Estimates for ideal, clean interfaces

Task: estimate the ML-predicted r2SCAN+rVV10 result for YIr₂(110) deposited on CaPtO₃(110) (remark: this method failed a lab check: work of separation).
Answer: work of separation 4.6 J/m²

Task: estimate the ML-predicted r2SCAN+rVV10 result for R-3m Bi4Se3(0001) on F-43m CdSe(111)A (remark: this method failed a lab check: work of separation).
Answer: work of separation 0.4 J/m²

Task: estimate the ML-predicted r2SCAN+rVV10 result for TiRu(100) deposited on ZnSiAs₂(100) (remark: this method failed a lab check: work of separation).
Answer: work of separation 2.9 J/m²

Task: estimate the ML-predicted r2SCAN+rVV10 result for I4/mmm TaNi2(001) on P4/mmm MnPt(101).
Answer: work of separation 4 J/m²

Task: estimate the ML-predicted r2SCAN+rVV10 result for Im-3m W(110) on P6/mmm YB2(10-11).
Answer: work of separation 3.6 J/m²

Q: What does ML-predicted r2SCAN+rVV10 give for TiSi₂(010) (Cmcm) deposited on V₃Sn(111)?
A: The work of separation is 3.9 J/m².

Q: What does ML-predicted r2SCAN+rVV10 give for Im-3m Na(100) on Pnma BaBr2(001) (remark: this method failed a lab check: work of separation)?
A: The work of separation is 0.3 J/m².

Task: estimate the ML-predicted r2SCAN+rVV10 result for Nb₂AlC(0001) deposited on NbFeSb(100) (remark: this method failed a lab check: work of separation).
Answer: work of separation 3.9 J/m²

Task: estimate the ML-predicted r2SCAN+rVV10 result for ZrTe(112̄0) deposited on Mg(101̄1).
Answer: work of separation 1.2 J/m²

Q: What does ML-predicted r2SCAN+rVV10 give for Ag₂SiS₃(101̄) deposited on SrY₂O₄(100)?
A: The work of separation is 0.8 J/m².

Task: estimate the ML-predicted r2SCAN+rVV10 result for a Na(110) coating on V-ended V₂AlC(0001) (211 MAX type) (remark: this method has passed no lab check, and failed one on pairs that react).
Answer: work of separation 1.5 J/m²

Task: estimate the ML-predicted r2SCAN+rVV10 result for hexagonal Co(101̄0) deposited on AlN(112̄0) (remark: this method failed a lab check: work of separation).
Answer: work of separation 2.2 J/m²

Q: What does ML-predicted r2SCAN+rVV10 give for C2/c Cu6Sn5(001) on P-6m2 ZrTe(10-10)?
A: The work of separation is 0.8 J/m².

Q: What does ML-predicted r2SCAN+rVV10 give for Fm-3m Pt(100) on P6/mmm NbB2(0001)?
A: The work of separation is 6.8 J/m².

Task: estimate the ML-predicted r2SCAN+rVV10 result for PtCoO₂(0001) deposited on LaInO₃(001) (remark: this method failed a lab check: work of separation).
Answer: work of separation 3.1 J/m²

Task: estimate the ML-predicted r2SCAN+rVV10 result for a CuPd(110) coating on NiSi₂(111) (fluorite type) (remark: this method has passed no lab check, and failed one on pairs that react).
Answer: work of separation 3.5 J/m²

Q: What does ML-predicted r2SCAN+rVV10 give for Cmcm Hf3AlN(021) on C2/c ZnSiO3(110) (remark: this method failed a lab check: work of separation)?
A: The work of separation is 2.3 J/m².

Task: estimate the ML-predicted r2SCAN+rVV10 result for Pm-3m VIr3(111) on I4/mcm TiSb2(101).
Answer: work of separation 3.1 J/m²

Task: estimate the ML-predicted r2SCAN+rVV10 result for Pm-3m LaPd3(110) on Fm-3m YB12(110).
Answer: work of separation 3.3 J/m²

Q: What does ML-predicted r2SCAN+rVV10 give for I4/mmm Pt2Si(112) on F-43m GaAs(110) (remark: this method failed a lab check: work of separation)?
A: The work of separation is 1.7 J/m².

Q: What does ML-predicted r2SCAN+rVV10 give for RuAl(110) on N-ended Ta2N(0001) (ε-Fe2N structure) (remark: this method has passed no lab check, and failed one on pairs that react)?
A: The work of separation is 2.9 J/m².

Task: estimate the ML-predicted r2SCAN+rVV10 result for Sr(101̄0) deposited on Nb₂Se(001).
Answer: work of separation 1.3 J/m²

Task: estimate the ML-predicted r2SCAN+rVV10 result for P21212 Pd7Se4(010) on P-3m1 SrMg2As2(10-11) (remark: this method failed a lab check: work of separation).
Answer: work of separation 1.6 J/m²

Q: What does ML-predicted r2SCAN+rVV10 give for HfB₂(0001) deposited on Nb₂O₅(100) (remark: this method failed a lab check: work of separation)?
A: The work of separation is 3.5 J/m².